Surrogate-model predictions

{"compound": "orthorhombic AuSn4(001)/cubic zinc aluminate (111) interface", "method": "estimated r²SCAN+rVV10", "remark": "this method failed a lab check: work of separation", "work of separation [J/m²]": 1.88}